Note: every value here is a machine-learned estimate of the named method's result; none was calculated or measured. Some random noise has been added.

As for the Rh(001)/ThO2(111) (fluorite structure) stack with 6.5 Mn atoms per square nanometre between the layers (remark: not checked against measurements), the relaxed film-substrate work of separation with surrogate r2SCAN comes out at 1.2 J/m².
Evaluating the dopant segregation energy for the Te_Si substitutional defect in the interfacial region of La/Si(111) (remark: an idealized interface) with surrogate r2SCAN gives -0.9 eV.
Here the interface segregation energy for H at an interstitial site at the interface between Cu and Si(111) (remark: an idealized interface) is given by surrogate r2SCAN as -0.25 eV.
Next is Bi on the Si sublattice sitting between the Pt2Ge film and the Si(111) surface (remark: an idealized interface), where surrogate r2SCAN puts the energy of segregation (dopant at the optimal interface site minus dopant in the semiconductor) at about -1.2 eV.
Note on an extra O atom between lattice sites at the interface of Ge(110) with an overlayer of Ni2In (relaxed from COD 7063465) (remark: an idealized interface): best-site segregation energy (interface minus semiconductor interior) with surrogate r2SCAN is about -1.8 eV.
We consider P substituting for Se immediately neighbouring a single Mo atom replacing W in WSe2 (P63/mmc), for which the surrogate HSE06 binding energy (cost of moving the two defects far apart, all species neutral) is 0.3 eV.
Modelling the Mo(110)-on-Pd-ended PdCoO2(0001) (delafossite structure) interface carrying 1.0e15 O atoms per square centimetre (remark: not checked against measurements) with surrogate r2SCAN, one finds that the work of separation is 1.91 J/m².
